Output of a DFT surrogate (not first-principles results):

We ran ML-r2SCAN, quasi-harmonic to first order on hexagonal B2Si3Y (space group #191) and found that its mean linear thermal expansion coefficient at 300 K from r2SCAN is 8.8 10⁻⁶/K.
When the junction between BaTixGe1−xO3 (x = 0.5) and KxAg1−xNbO3 (x = 0.5), pseudomorphic on SrTiO3(001) is calculated with an ML model of a dielectric-dependent hybrid with spin–orbit coupling (remark: this method failed a lab check), the conduction band offset of K0.5Ag0.5NbO3 with respect to BaTi0.5Ge0.5O3 is -1.52 eV.
We ran ML-r2SCAN+rVV10 on La (111)/Mo2N (001) (remark: this method failed a lab check) and found that its work of interfacial separation per unit area is 2.86 J/m^2.
When orthorhombic AsNO8Tl2 (space group #54) is calculated with ML-optB86b-vdW, the enthalpy of formation is -0.80 eV atom⁻¹.
When bilayer SnBi2 is calculated with ML-r2SCAN+rVV10 (remark: this method failed a lab check), the separation work is 0.394 J/m^2.
When amorphous Si75Sr25 oxynitride with 14% N is calculated with ML-DFT (r2SCAN) (remark: a learned potential made the glass), the estimated band gap (tail states included) is 3.65 eV.
When monoclinic AsO5Pa (space group #15) is calculated with ML-DFT (r2SCAN), the effective hole mass is 2.52 m_e.
When the Sn (110)/SiC (110) [F-43m] interface is calculated with ML-r2SCAN+rVV10 (remark: this method failed a lab check), the interface separation energy is 1.98 J/m^2.
We ran ML-DFT (r2SCAN) on NbRh deposited on ZnO (10-10) and found that its interface energy per unit area is 0.28 J/m^2.
We ran ML-DFT (r2SCAN) on MoNi4P (space group Pnma) and found that its shear modulus G is 84 GPa.
When amorphous Ga72Sn28 oxide is calculated with ML-r2SCAN+rVV10 (remark: a learned potential made the glass), the E_form is -1.91 eV atom⁻¹.
When melt-quenched amorphous Si31S69 (at.%) is calculated with ML-DFT (r2SCAN) (remark: a learned potential made the glass), the εs is 4.61.
When trigonal IrO6SnSr (space group #163) is calculated with ML-DFT (r2SCAN), the estimated band gap is 0.74 eV.
When P21/c MoO2(010) on I4/mmm Bi2O2Se(112) is calculated with ML-r2SCAN+rVV10 (remark: this method failed a lab check), the interface separation energy is 0.53 J/m^2.
When the RbI (100)/ZrTe2 (0001) interface, lattice match 2 is calculated with ML-r2SCAN+rVV10 (remark: this method failed a lab check), the interface separation energy is 0.21 J/m^2.
We ran ML-DFT (r2SCAN) on Sr10La8Al2In3 (space group P42/nmc) and found that its estimated band gap is 0.00 eV.